Estimated by a model fitted to DFT

## cubic ScRh3(100)/cubic Au(111) stack
ML-r2SCAN+rVV10 results
ideal work of separation: 3.27 J m-2

## I4/mmm MoSi2(110) on P-3m1 Hf2N2S(0001)
ML-r2SCAN+rVV10 results
remark: this method failed a lab check: work of separation
ideal work of separation: 1.74 J m-2

## Pm-3m NbIr3(100) on R-3m CdCN2(11-20)
ML-r2SCAN+rVV10 results
remark: this method failed a lab check: work of separation
ideal work of separation: 2.14 J m-2

## tetragonal Gd2BiO2(001)/tetragonal CuMnAs(001) stack
ML-r2SCAN+rVV10 results
ideal work of separation: 2.8 J m-2

## cubic Pd13Te3(100)/tetragonal Bi2OS2(001) stack
ML-r2SCAN+rVV10 results
remark: this method failed a lab check: work of separation
ideal work of separation: 1.21 J m-2

## orthorhombic Ru4Si3(001)/tetragonal Cr5B3(001) stack
ML-r2SCAN+rVV10 results
ideal work of separation: 5.29 J m-2

## hexagonal Zr5Al3C(10-11)/hexagonal Ni3N(0001) stack
ML-r2SCAN+rVV10 results
ideal work of separation: 4.13 J m-2

## monoclinic Ir4Si5(001)/tetragonal TiAl(110) stack
ML-r2SCAN+rVV10 results
ideal work of separation: 3.5 J m-2

## Ti-terminated Ti3SiC2(0001) (312 MAX structure)/Ru(0001) interface
ML-r2SCAN+rVV10 results
remark: this method has passed no lab check, and failed one on pairs that react
ideal work of separation: 5.56 J m-2

## La-terminated La2SiO5(010) (X1 oxyorthosilicate structure)/Re(0001) interface
ML-r2SCAN+rVV10 results
remark: this method failed a lab check: a work of adhesion's change between two substrates
ideal work of separation: 1.19 J m-2

## hexagonal Cr2AlC(0001)/tetragonal HfSiS(001) stack
ML-r2SCAN+rVV10 results
ideal work of separation: 2.46 J m-2

## cubic MgPd(110)/hexagonal CaAgAs(10-10) stack
ML-r2SCAN+rVV10 results
remark: this method failed a lab check: work of separation
ideal work of separation: 1.87 J m-2

## orthorhombic ZrSi(010)/orthorhombic IrGe(001) stack
ML-r2SCAN+rVV10 results
ideal work of separation: 2.92 J m-2

## orthorhombic ZrGe(110)/cubic Ba3SnO(110) stack
ML-r2SCAN+rVV10 results
ideal work of separation: 1.42 J m-2

## cubic ScRh3(100)/cubic CuAu3(110) stack
ML-r2SCAN+rVV10 results
ideal work of separation: 3.19 J m-2

## tetragonal SrNb4O6(001)/tetragonal ZnGa2Te4(100) stack
ML-r2SCAN+rVV10 results
remark: this method failed a lab check: work of separation
ideal work of separation: 0.88 J m-2